Pnma Bi2S3(100) on F-43m BAs(110)
functional: ML-r2SCAN+rVV10 with HSE06 band edges
valence band lineup (film measured from the substrate): -1.44 eV

cubic TiCoSb(110)/orthorhombic AgCu₂PS₄(110)
functional: ML-r2SCAN+rVV10 with HSE06 band edges
valence band lineup (film measured from the substrate): 0.40 eV

C2/m SrBi2O4(100) on C2/m Ga2O3(100)
functional: ML-r2SCAN+rVV10 with HSE06 band edges
valence band lineup (film measured from the substrate): 1.49 eV

P63/mmc YCuO2(11-20) on Pca21 PtGeSe(100), fit 3
functional: ML-r2SCAN+rVV10 with HSE06 band edges
valence band lineup (film measured from the substrate): -0.78 eV

cubic CdS(110)/orthorhombic AgCd₂GaS₄(110)
functional: ML-r2SCAN+rVV10 with HSE06 band edges
valence band lineup (film measured from the substrate): -0.10 eV

trigonal BaMg₂P₂(0001)/hexagonal InGaO₃(101̄2)
functional: ML-r2SCAN+rVV10 with HSE06 band edges
valence band lineup (film measured from the substrate): 3.00 eV

hexagonal CdS(101̄0)/tetragonal CuInTe₂(103)
functional: ML-r2SCAN+rVV10 with HSE06 band edges
valence band lineup (film measured from the substrate): -1.40 eV

cubic CdSe(110)/cubic Ge(100), lattice match 2
functional: ML-r2SCAN+rVV10 with HSE06 band edges
valence band lineup (film measured from the substrate): -1.42 eV